# Neural-network predictions for materials that may not exist (not simulated directly)

compound & space group & case & method & remark & result \\
\hline
triclinic NdCuW2O8(1-20) surface & P-1 & from the bulk band edges & ML-r2SCAN meta-GGA & 4f levels left out & ionization energy 5.63 eV \\
a-Al2O3–La2O3–Y2O3–SiO2 (71 mol% Al2O3, 8.4 mol% La2O3, 7.5 mol% Y2O3, 13.1 mol% SiO2) & - & - & ML-r2SCAN meta-GGA & a learned potential made the glass & formation energy -3.23 eV/atom \\